{"compound": "ZnInAsTe", "space_group": "C2", "method": "ML-hybrid DFT (HSE06)", "refractive index": 3.1}
{"compound": "Fm-3m Na2Se(110) on P42/mnm TiO2(100)", "method": "ML-r2SCAN+rVV10", "shortest distance across [Å]": 2.2}
{"compound": "rhombohedral CaIr(BO3)2", "space_group": "R-3", "method": "ML-DFT (r2SCAN)", "distance to the next valence band [eV]": 0.09}
{"compound": "trigonal Re4Pt3", "space_group": "P-3m1", "method": "ML-DFT (r2SCAN)", "interband ε2 (3 eV)": 23}
{"compound": "Ge5H5NO3AsZn", "space_group": "P21/c", "method": "ML-r2SCAN+SOC", "valence spin splitting [meV]": 0.0}
{"compound": "TiCuAgZn", "space_group": "F-43m", "method": "ML-DFT (r2SCAN)", "sunlight absorbed by an opaque piece [%]": 48}
{"compound": "tetragonal Mg4Zn6Pd9Pt", "space_group": "P4/n", "method": "ML-DFT (r2SCAN)", "formation energy with spin-orbit coupling [eV/atom]": -0.6}
{"compound": "monoclinic SbSnSr2", "space_group": "P21", "method": "ML-r2SCAN+U+rVV10", "predicted least direct gap [eV]": 0.8}